The following values are all machine-learning estimates of the named functional's results, rather than calculations or measurements. Some random noise has been added.

For an interface holding 9.0 atoms/nm² of Cl between Mo (110) and La2SiO5 (-101) (remark: not checked against measurements), the separation energy per unit area (after relaxation, impurity kept on the side that minimizes the energy) at the ML-predicted DFT (r2SCAN) level of theory is 0.20 J/m².
Density functional theory with ML-predicted r2SCAN+rVV10 puts the work of separation (relaxed separated slabs minus the joined interface, per unit area, with the impurity on its preferred side) for Pd (001) on baddeleyite-type HfO2 (111) with a sheet density of 1.0e15 P atoms per cm² trapped beneath the film (remark: this method failed a lab check: a work of adhesion's change between two substrates) at 0.7 J/m².
With the ML-predicted r2SCAN+rVV10 functional, the relaxed adhesion energy (work per area to split the interface, minimized over which surface keeps the impurity) for MoSi2 (101) covered first with Ti at 0.75 monolayer coverage and then with Al (111) (remark: this method has passed no lab check, and failed one on pairs that react) works out to 3.64 J/m².
Note that the ML-predicted DFT (r2SCAN) separation energy per unit area (after relaxation, impurity kept on the side that minimizes the energy) for Pt (001) deposited over Zr impurities at 7.9e14 cm⁻² on BiOCl (001) (remark: not checked against measurements) is 0.76 J/m².
The ML-predicted DFT (r2SCAN) result for the relaxed work of separation of the Cr (110)/YAlO3 (001) interface after the addition of 1.3e15 C atoms per square centimetre (remark: not checked against measurements) is about 0.2 J/m².
For a film of Sb (0001) on Mo-ended SrMoO3 (001) with 1.71 ML of F at the interface (remark: this method has passed no lab check, and failed one on pairs that react), ML-predicted r2SCAN+rVV10 gives the impurity-modified work of separation as about 0.5 J/m².
Question: For an overlayer of V (110) on Y2O3 (110) with 6.3 B atoms per square nanometre at the buried interface (remark: not checked against measurements), what is the relaxed work of separation (impurity left on the energetically preferred surface) in ML-predicted DFT (r2SCAN)? Answer: about 1.4 J/m².
The separation energy per unit area (after relaxation, impurity kept on the side that minimizes the energy) for the Ni (001)/MgO (001) junction incorporating 1.1e15 atoms/cm² of Cr (remark: this method failed a lab check: a work of adhesion's change between two substrates), according to ML-predicted r2SCAN+rVV10, is about 1.63 J/m².
Based on ML-predicted DFT (r2SCAN), the separation energy per unit area (after relaxation, impurity kept on the side that minimizes the energy) for Rh (001) on Sc2O3 (110) with a sheet density of 2.9e14 Cl atoms per cm² trapped beneath the film (remark: not checked against measurements) is estimated at 0.0 J/m².
